Co (0001) on a SrO (110) substrate was studied in ML-r²SCAN+rVV10 with HSE06 band edges, where its Ec − EF at the interface equals 1.56 eV. the In0.4375Al0.5Ga0.0625As/In0.5Al0.5As0.75P0.25 interface grown on In0.375Al0.625As(001) was studied in ML-HSE06 + SOC (remark: this method failed a lab check), where its Ev(In0.4375Al0.5Ga0.0625As) - Ev(In0.5Al0.5As0.75P0.25) equals 0.10 eV. Within ML-r²SCAN+rVV10, Ac2O4Sr (space group P3m1, trigonal) is found to have a bulk modulus of 97 GPa. O6RhSnSr2 (space group I4/m, tetragonal) was studied in ML-HSE06 hybrid DFT, where its optical permittivity ε_opt equals 5.72. Within ML-r²SCAN+rVV10 with HSE06 band edges, a film of CoSi2 (111) on MgGeN2 (100) (remark: this method failed a lab check) is found to have an Ec − EF at the interface of 1.61 eV. The (100) surface of Cs4ORb2 (space group P2_1/m, monoclinic) was studied in ML-r2SCAN meta-GGA, where its γ_surf equals 0.04 J/m². Within ML-HSE06 hybrid DFT, F6Li2Te (space group Pmmn, orthorhombic) is found to have a predicted energy gap of 6.17 eV. Within ML-r²SCAN+rVV10, glassy As15S53Bi32 (remark: a learned potential made the glass) is found to have a Young's modulus E of 22.2 GPa.